All values below are estimates from a machine-learned model of what the named method would give, not calculations or measurements. Some random noise has been added.

For the total neutral-cluster binding energy for a single Se2Mg2V defect in germanium, the ML-predicted HSE06 value is about 6.1 eV.
[ML-predicted HSE06] The neutral-pair binding energy for Ge with an extra Zn atom between lattice sites sitting right next to one W atom in place of a host Ge atom is 1.7 eV.
Estimated interstitial-to-cluster binding energy for a vacant site bordered by three Ga in substitutional positions in Si (Fd-3m) after capturing one Ti atom in an interstitial position (remark: all defects neutral) (ML-predicted HSE06): about 1.8 eV.
Here the binding energy (energy released when two neutral defects form a neutral pair) for the nearest-neighbour pair of the Bi-on-Si substitution and B at a site normally held by Si in SiGe, ordered as zinc blende (the real alloy is random) is given by ML-predicted HSE06 as about 1.3 eV.
Applied to one Re atom in place of a host Si atom and one Br atom in place of a host Ge atom side by side in SiGe (F-43m), ML-predicted HSE06 gives the binding energy (cost of moving the two defects far apart, all species neutral) as 1.8 eV.
When Na at an interstitial site trapped by the Zn2V cluster in silicon (remark: all defects neutral) is treated with ML-predicted HSE06, the interstitial trapping energy is 2.8 eV.
The value we adopt for the ML-predicted HSE06 total complex binding energy (summed formation energies of the neutral constituents minus that of the neutral cluster) of a dopant-vacancy complex of composition Be3MgV in Ge is 2.7 eV.
Evaluating the interstitial trapping energy for the complex formed when an interstitial Cl atom joins the vacancy-dopant cluster As3V in germanium (remark: all defects neutral) with ML-predicted HSE06 gives about 2.4 eV.
The binding energy that ML-predicted HSE06 assigns to Pd on the Ge sublattice with the Pt interstitial as its nearest neighbour in SiGe, ordered as zinc blende (the real alloy is random) (remark: all defects neutral) is 1.64 eV.
